Calculated results with some random noise added

Task: estimate the approximate HSE06 result for the Ga_Si–Zn_Si complex in diamond cubic silicon (Fd-3m).
Answer: binding energy of the complex (Fermi level at the conduction band minimum, positive = bound) -0.54 eV

Q: What does approximate HSE06 give for the Al_Ga–Zr_Ga complex in beta-gallium oxide?
A: The binding energy of the complex (Fermi level at the host's own trapped hole's level, positive = bound) is -0.44 eV.

Task: estimate the approximate HSE06 result for the F_O–Ga_Al complex in alpha-alumina (R-3c).
Answer: binding energy of the complex (F_O• + Ga_Al× ⇌ (F_O-Ga_Al)•, positive = bound) 0.27 eV

Q: What does approximate HSE06 give for the As_N–H_i complex in wurtzite gallium nitride (P6_3mc)?
A: The binding energy of the complex (neutral pair from neutral constituents, positive = bound) is 0.4 eV.